{"compound": "MnNbRh2", "space_group": "P4/mmm", "method": "ML-r2SCAN, quasi-harmonic to first order", "α_V/3 at 300 K (r2SCAN) [ppm/°C]": 9.4}